Estimates for ideal, clean interfaces

According to estimated r2SCAN+rVV10, a Sb₂S₃(101) (Pnma)/PbTiO₃(110) (Pm3̄m) junction has an ideal work of separation (W_sep) of 0.6 J/m2.

According to estimated r2SCAN+rVV10, a Ti₃O(0001) (P3̄1c)/SiO₂(101) (P4₁2₁2) junction (remark: this method failed a lab check: work of separation) has an ideal work of separation (W_sep) of 3.4 J/m2.

According to estimated r2SCAN+rVV10, a NbN(101̄0) (P6̄m2)/TiPtSn(100) (F4̄3m) junction (remark: this method failed a lab check: work of separation) has an ideal work of separation (W_sep) of 1.6 J/m2.

According to estimated r2SCAN+rVV10, a Cs₂HgO₂(001) (I4/mmm)/Zn₂SnO₄(001) (Imma) [spinel (100)] junction has an ideal work of separation (W_sep) of 1.1 J/m2.

According to estimated r2SCAN+rVV10, P63/mcm Zr5Si3(10-10) on P21/c LaTaO4(100) (remark: this method failed a lab check: work of separation) has an ideal work of separation (W_sep) of 2 J/m2.

At the estimated r2SCAN+rVV10 level, Fd-3m LaNi2(110) on Ama2 Sr2SnS4(100) (remark: this method failed a lab check: work of separation) shows an ideal work of separation (W_sep) of 2.1 J/m2.

According to estimated r2SCAN+rVV10, a W₂C(010) (Pbcn)/ScB₂(112̄0) (P6/mmm) junction has an ideal work of separation (W_sep) of 4.8 J/m2.

According to estimated r2SCAN+rVV10, a PbS(110) (Fm3̄m)/MoSe₂(0001) (P6₃/mmc) junction has an ideal work of separation (W_sep) of 0.4 J/m2.

According to estimated r2SCAN+rVV10, a Li(110) (Im3̄m)/Pm(0001) (P6₃/mmc) junction has an ideal work of separation (W_sep) of 1.4 J/m2.

According to estimated r2SCAN+rVV10, a Fe(110) (Im3̄m)/Cu₁₅Si₄(110) (I4̄3d) junction has an ideal work of separation (W_sep) of 3.6 J/m2.

At the estimated r2SCAN+rVV10 level, a SnTe(110) (Fm3̄m)/RuSb₂(110) (Pnnm) junction shows an ideal work of separation (W_sep) of 0.7 J/m2.

According to estimated r2SCAN+rVV10, a Pd(111) (Fm3̄m)/LaZn(111) (Pm3̄m) junction has an ideal work of separation (W_sep) of 3.8 J/m2.

At the estimated r2SCAN+rVV10 level, a SrTiO₃(100) (Pm3̄m)/PtGeSe(010) (Pca2₁) junction shows an ideal work of separation (W_sep) of 0.6 J/m2.

At the estimated r2SCAN+rVV10 level, Cmce CoGe2(110) on I-42d ZnCN2(100) (remark: this method failed a lab check: work of separation) shows an ideal work of separation (W_sep) of 0.7 J/m2.

According to estimated r2SCAN+rVV10, a ZrTe₂(0001) (P3̄m1)/Zr₅Te₄(100) (I4/m) junction has an ideal work of separation (W_sep) of 0.3 J/m2.

According to estimated r2SCAN+rVV10, an Ag₃PO₄(110) (P4̄3n)/UO₃(110) (Pm3̄m) junction has an ideal work of separation (W_sep) of 0.8 J/m2.